Estimates, from a fitted model

ML-estimated thermal expansion coefficient α [ppm/K]
Al1.99Fe0.01SiTe5 = 12.5
HgS0.03Se0.97 = 6.1
Hf0.01Ti0.99Sb2 = 13.1
CdHgBr3 = 28.6
I4/mmm MoSi1.9843B0.0827 = 8.1
Ba3As2 = 17.0
Y0.9Sm0.1 = 10.5
LiMgBO3 = 12.2
P21/c LuTa0.5Ru0.5O4 = 6.7
Ga11Nb3S24 = 10.2
Rb3IO = 28.8
NaScV2O7 = 8.5
CaSnF6 = 20.8
W2Ni3 = 8.0
Dy2TeO6 = 6.9
Na6CoO4 = 22.0
I2TeO6 = 20.8
RhBr3 = 22.5
P3221 P6PbS10 = 19.4
P21/c Sc2Te3O12 = 6.3
BaGa2SiSe6 = 11.2
BaTa2O6 = 7.1
ZrZn6O8 = 7.9
PtP = 8.5
Sn3Si0.36Ge0.64 = 7.7
P-3m1 Cr(NaO)2 = 21.9
Zn12.25S0.75Rh = 19.4
Ba4NbO8Rh = 12.2
H2Se = 26.3
SiNi2Mo2O8 = 8.5
EuHo2S4 = 10.8
Al4SiTe4 = 11.4